Machine-learning estimates, not calculations

ML-r2SCAN+rVV10 gives a hexagonal Ru(0001)/monoclinic Al2Ge2O7(11-1) stack (remark: this method failed a lab check: work of separation) a work of separation of 1.3 J/m².
ML-r2SCAN+rVV10 predicts that P6222 TaGe2(10-10) on Fm-3m Co2MnGa(110) has a work of separation of 3.3 J/m².
ML-r2SCAN+rVV10 predicts that an orthorhombic Ru2Si(010)/orthorhombic Ca3SiO(001) stack (remark: this method failed a lab check: work of separation) has a work of separation of 1.8 J/m².
ML-r2SCAN+rVV10 predicts that the SiO2(100) (rutile structure)–CuZn(110) interface (remark: this method failed a lab check: a work of adhesion's change between two substrates) has a work of separation of 0.3 J/m².
ML-r2SCAN+rVV10 gives Fm-3m GeTe(110) on Fm-3m CsH(100) a work of separation of 0.3 J/m².
ML-r2SCAN+rVV10 predicts that an orthorhombic FeAl6(001)/rhombohedral Ga2O3(10-11) stack (remark: this method failed a lab check: work of separation) has a work of separation of 2.7 J/m².
ML-r2SCAN+rVV10 gives a β-Ta2N(0001)/cubic ZrB12(111) stack a work of separation of 8.8 J/m².
ML-r2SCAN+rVV10 predicts that an α-Pa(110)/rhombohedral La4Ti3O12(0001) stack (remark: this method failed a lab check: work of separation) has a work of separation of 2.8 J/m².